N at the O position in Ba₄Nb₂TeO₁₂ in No. 160 (at the chemical potential limit most favorable to the defect) was studied in ML-r2SCAN with HSE06 band edges (remark: further charges may be stable), where its ΔHf (EF = E_VBM + Eg/2) equals 4.0 eV.

a TmIn₃(111) (Pm3̄m)/ZnO₂H₂(010) (P2₁2₁2₁) Schottky contact was studied in ML-r2SCAN+rVV10 with HSE06 band edges (remark: this method failed a lab check; 4f levels left out), where its φBn equals 0.7 eV.

Within ML-RPBE, a (101̄0)-oriented surface of molybdenum monoxide (MoO) in No. 187 is found to have an Ead of H using RPBE of -0.5 eV.

Within ML-r2SCAN+rVV10 with HSE06 band edges, Ir(111)/4H-type SiC(112̄0) is found to have a φBn of 1.8 eV.

Within ML-r2SCANh, Rb₃Na₂PbF₉ in No. 164 is found to have a predicted band-gap energy of 4.5 eV.

Within ML-r2SCAN+rVV10, Ni(111)/Ti-terminated TiB₂(0001) (remark: this method failed a lab check) is found to have a work of separation of 5.6 J/m^2.

Ca₂C₃(1 1 0) in No. 205 (from the bulk band edges) was studied in ML-DFT (r2SCAN), where its VBM depth below vacuum equals 3.2 eV.

Hf3Ti2Si4 in P21/c was studied in ML-r2SCAN, quasi-harmonic to first order, where its mean linear thermal expansion coefficient at 300 K from r2SCAN equals 7 ×10⁻⁶ K⁻¹.

CrSi₂(101̄0) (P6₂22)/Dy(101̄0) (P6₃/mmc) was studied in ML-r2SCAN+rVV10 (remark: this method failed a lab check), where its work of separation equals 3.5 J/m^2.

Sr(001)/SrMoO₄(001) was studied in ML-r2SCAN+rVV10 (remark: this method failed a lab check), where its work of separation equals 1.0 J/m^2.

Within ML-r2SCAN+D3, amorphous Ge43Se8S49 (remark: a learned potential made the glass) is found to have a formation energy per atom (ΔEf) of -0.2 eV atom⁻¹.

Within ML-r2SCAN with HSE06 band edges, CoSn₂/AlGaN₂(0001) (remark: this method failed a lab check) is found to have a φBn of 1.3 eV.

Within ML-r2SCAN+rVV10, amorphous Ge₀.₄Ga₀.₂₆Te₀.₁₈Se₀.₁₆ (remark: a learned potential made the glass) is found to have a formation energy per atom (E_form) of -0.1 eV atom⁻¹.

Within ML-r2SCAN+rVV10, amorphous Al84Y11Hf5 oxynitride with 50% N (remark: a learned potential made the glass) is found to have a volumetric mass density of 3.8 g/cm^3.

Within ML-DFT (r2SCAN), CrMnAlC in No. 164 is found to have a bare plasma frequency ωpl of 2.7 eV.

Within ML-r2SCAN+rVV10 with HSE06 band edges, a NiB(010) (Cmcm)/Y₂O₃(110) (Ia3̄) Schottky contact (remark: this method failed a lab check) is found to have a φBn of 2.6 eV.